These notes report only estimates from a machine-learned model of what the named methods would give, not calculations or measurements. Some random noise has been added.

System: S at an interstitial site at the interface of divanadium hydride on silicon(001) (remark: an idealized interface); functional: ML-DFT (r2SCAN); energy of segregation (dopant at the optimal interface site minus dopant in the semiconductor): -2.82 eV.
In the case of the As-on-Si substitution at the interface of La₅Si₃ on SiGe(001) (remark: an idealized interface), the segregation energy (negative when the best interface site is more stable than a site inside the semiconductor) from ML-DFT (r2SCAN) is -1.6 eV.
[ML-DFT (r2SCAN)] The segregation energy per atom (most stable interface position minus a position inside the semiconductor) for the Al-on-Ge substitution at the interface between platinum and germanium(111) (remark: an idealized interface) is -1.4 eV.
If ML-hybrid DFT (HSE06) is used for V_S-Ptᵢ in cubic ZnS, the resulting binding energy E_b (neutral pair from neutral constituents, positive if bound) is about 4.1 eV.
Property: trap binding energy (last interstitial only, all species neutral, positive if trapped); system: the dopant-decorated vacancy Zn4V in Ge after capturing an interstitial Ru atom; ML-hybrid DFT (HSE06) value: 1.80 eV.
